These calculated values have been blurred a little, so none is exact

compound	space group	case	functional	remark	result
c-Si	-	As_Si-Se_Si complex	approximate HSE06	-	transition level above valence band (+1/0) 0.9 eV
monoclinic HfO2	P21/c	complex of a S_O substitution and Y in place of one Hf atom	approximate HSE06	the host may rearrange around S_O–Y_Hf(+5); S_O–Y_Hf(+5) may not be converged; a level of S_O–Y_Hf may be missing	location of ε(+5/+3) above the valence band edge 1.37 eV